Surrogate-model predictions for real and hypothetical materials (not simulated directly).

Compound; Symmetry; Functional; Estimated Eg [eV]
Zr6ZnBi; Pm-3; ML-r²SCAN; 0.0
NaGaAlSbN4; Pc; ML-r2SCAN+rVV10; 2.1
Zr24Sc7PdRu32; P4/nmm; ML-r²SCAN; 0.0
AlPd2O4; I41/a; ML-r²SCAN; 0.0
La23AuAl72; P-6m2; ML-r²SCAN; 0.0
CaMg4Te5; P213; ML-r2SCAN+rVV10; 2.9
B2Ga17N5; Cm; ML-r2SCAN+rVV10; 0.0
TcAlSi; I4mm; ML-r2SCAN+rVV10; 0.6